These calculated values have been blurred a little, so none is exact

With approximate HSE06, we obtain for F(O)-F(i) in ZnGaInO4 [P2/m] (ordered alloy phase) a (0/+1) charge transition level above the VBM of 0.39 eV.
With approximate HSE06, we obtain for Y(Hf)-F(i) in monoclinic HfO2 [P2_1/c] (remark: the host may rearrange around Y_Hf–F_i(-1); Y_Hf–F_i can rearrange into a lower defect; the host may rearrange around F_i(0); F_i can rearrange into a lower defect) a binding energy Eb (Y(Hf)⁻¹ + F(i)⁰ ⇌ (Y(Hf)–F(i))⁻¹, positive if bound) of 0.09 eV.
With approximate HSE06, we obtain for V(C)-V(C) in 4H-SiC a binding energy Eb (V(C)⁰ + V(C)⁰ ⇌ (V(C)–V(C))⁰, positive if bound) of 1.56 eV.
Calculations on He migration by the interstitial mechanism in Al2O3 [R-3c] (corundum, charge 0) with approximate HSE06 yield a migration energy (Em) for three-dimensional transport of 2.04 eV.
Calculations on Al(Zr)-Y(Zr) in ordered Hf0.5Zr0.5O2 [Pc] (ordered alloy phase) with approximate HSE06 yield a binding energy Eb (EF = Ev + Eg/2, positive if bound) of 0.05 eV.
Calculations on C(O)-Ti(Ga) in β-Ga2O3 with approximate HSE06 (remark: C_O–Ti_Ga(+6) has rearranged away from the named sites; C_O–Ti_Ga(+6) may not be converged; the host may rearrange around C_O–Ti_Ga(+6); C_O(+5) may not be converged) yield a binding energy Eb (C(O)⁺⁵ + Ti(Ga)⁺¹ ⇌ (C(O)–Ti(Ga))⁺⁶, positive if bound) of -1.26 eV.
Calculations on As on Si's site next to a vacancy of Si in alpha-quartz SiO2 [P3221] with approximate HSE06 (remark: As_Si–v_Si(+1) may not be converged) yield a binding energy Eb (As(Si)⁺¹ + V(Si)⁰ ⇌ (As(Si)–V(Si))⁺¹, positive if bound) of 1.31 eV.
Calculations on Ga(Al)-O(N) in wurtzite AlN with approximate HSE06 yield a binding energy Eb (Ga(Al)⁰ + O(N)⁺¹ ⇌ (Ga(Al)–O(N))⁺¹, positive if bound) of 0.48 eV.
With approximate HSE06, we obtain for S(As)-Si(As) in zincblende GaAs [F-43m] a binding energy Eb (S(As)⁺¹ + Si(As)⁻¹ ⇌ (S(As)–Si(As))⁰, positive if bound) of 0.95 eV.